Q: What does ML-DD-RSH-CAM with spin-orbit coupling give for cadmium indium sulfide (CdIn2S4) (I-4)?
A: The estimated VBM–CBM gap is 3.08 eV.